Estimates, from a fitted model

# ML-estimated work function Φ [electron volts]; ML-estimated polycrystalline Young's modulus [GPa]; ML-estimated enthalpy of formation from the elements [eV/atom]; ML-estimated bulk modulus B [GPa]; ML-estimated Debye characteristic temperature [K]
HfS0.19Se1.81, 5.41 60 -1.50 37.0 197
NaFeSb, 2.80 58 -0.25 42.6 239
La0.6Sr0.4MnO3, 4.68 194 -2.81 150 483